Predictions of a model fitted to DFT for real and hypothetical materials:

Within an ML model of a dielectric-dependent hybrid + spin-orbit coupling, a CaZr0.25Sn0.75O3/Sr0.5Pb0.5HfO3 heterostructure grown on KTaO3(001) (remark: this method failed a lab check) is found to have a ΔEv (CaZr0.25Sn0.75O3 relative to Sr0.5Pb0.5HfO3) of -1.45 eV.

Sr3SnO(100) (Pm-3m) deposited on BaTiO3(110) (P4mm) was studied in ML-r2SCAN+rVV10 (remark: this method failed a lab check), where its W_sep equals 1.45 J m⁻².

Within ML-r2SCAN+U+rVV10, a (01-1)-oriented Zn2B2O5 surface (P-1) is found to have an ionization energy of 6.91 eV.

Within ML-r²SCAN, a Zr2Pd/CdS(10-10) Schottky junction is found to have an areal energy density of the interface of -0.86 J m⁻².

Within ML-r²SCAN, a (110)-oriented GaMnCrNb surface (F-43m) is found to have a surface energy per unit area of 2.27 J m⁻².

Ag(111)/BaO-terminated BaZrO3(001) was studied in ML-r2SCAN+rVV10 (remark: this method failed a lab check), where its W_sep equals 0.62 J m⁻².

Co2Si(001) (Pnma) deposited on Ba2MgWO6(110) (Fm-3m) was studied in ML-r2SCAN+rVV10 with HSE06 band edges (remark: this method failed a lab check), where its barrier height ΦBn equals 0.51 eV.

SiBr2Cl2 (C2/c) was studied in ML-r²SCAN, where its incompressibility equals 8.0 GPa.

Within ML-HSE06, MnBaSi2S6 (C2/c) is found to have a predicted energy band gap of 3.21 eV.

Within ML-r2SCAN+rVV10, (Si0.72Zr0.24Ti0.04)O2 glass (remark: a learned potential made the glass) is found to have a modulus of elasticity of 68 GPa.

Within ML-r2SCANh, LaYO3 (Pnma) is found to have an electronic dielectric constant of 4.05.

a (001)-oriented PdMnHf4 surface (P4/mmm) was studied in ML-r²SCAN, where its electron work function equals 4.09 eV.

Within ML-r²SCAN, In2Ag3Y (Cmcm) is found to have a plasma frequency ωp of 4.12 eV.

Within ML-r2SCAN+rVV10, Ba2Mg2Al2O7 (P3m1) (remark: without LO-TO splitting) is found to have an ω_max(Γ) of 852 cm^-1.

Within ML-r2SCANh, Gd2YAl3O9 (Ccc2) is found to have a static dielectric constant ε0 of 18.4.

I4/mcm CuAl2(110) on 6H SiC(10-10) was studied in ML-r2SCAN+rVV10 with HSE06 band edges (remark: this method failed a lab check), where its barrier height ΦBn equals 1.57 eV.

Within ML-r2SCAN+rVV10, C10H22N4P2 (P21/c) is found to have a valence-band hole effective mass of 5.2 m_e.

Within ML-r²SCAN, Hf34.2B3.4O40.6N21.9 glass (remark: a learned potential made the glass) is found to have a DC dielectric constant of 22.1.

The (001) surface of Pt3GaSi5 (P-1) was studied in ML-r²SCAN, where its surface energy per unit area equals 1.15 J m⁻².

a NaTaO3/YAlO3 heterostructure grown on Sr0.5Ca0.5SnO3(001) was studied in an ML model of a dielectric-dependent hybrid + spin-orbit coupling (remark: this method failed a lab check), where its ΔEc (YAlO3 relative to NaTaO3) equals 2.60 eV.

Within ML-r²SCAN, Bi3O3(TaO4) (R3m) is found to have an electronic dielectric constant of 5.59.

Within ML-r²SCAN, a (001)-oriented ferric selenide surface (Pbcn) (from the bulk band edges) is found to have an ionization energy of 5.57 eV.

Within ML-r²SCAN, RaSiO3 (Pm-3m) is found to have a κL (avg., isotopically pure, 300 K, r2SCAN-BTE) of 7.0 W m⁻¹ K⁻¹.

Within ML-r²SCAN, the Hf impurity in Al at T = 400 K is found to have a grain-boundary segregation free energy ΔG_seg of -0.35 eV.

InAu4Ti3 (P4/mmm) was studied in ML-r²SCAN, where its plasma frequency ωp equals 4.10 eV.

amorphous Hf42Fe37Ta21 oxide was studied in ML-r2SCAN+rVV10 (remark: a learned potential made the glass), where its energy of formation ΔEf equals -3.07 eV atom⁻¹.

Within ML-HSE06, Sn2Sc2O5S2 (I4/mmm) is found to have a predicted energy band gap of 2.19 eV.

Within ML-r²SCAN, HfSb (P213) is found to have a resistivity ρ at 300 K of 19.1 uOhm cm.

Within ML-RPBE, the (01-12) surface of Ni8N4O3 (R-3m) is found to have a hydrogen adsorption energy calculated with the RPBE functional of -0.56 eV.

Within ML-r2SCAN+rVV10, germanium-tellurium-selenium glass (27 at.% Ge, 46 at.% Te and 27 at.% Se) (remark: a learned potential made the glass) is found to have an energy of formation ΔEf of -0.03 eV atom⁻¹.

a Zn0.375Mg0.625Se/InAs heterostructure grown on GaSb(110) was studied in ML-HSE06 + spin-orbit coupling (remark: this method failed a lab check), where its ΔEv (Zn0.375Mg0.625Se relative to InAs) equals -1.32 eV.

Hydrogen at an interstitial site in CdHg2Te3 (Cc) was studied in an ML model of the study of a defect (r2SCAN+rVV10, against HSE06's band edges) (remark: further charges may be stable), where its mid-gap defect formation energy in the most favourable chemical-potential limit equals 1.34 eV.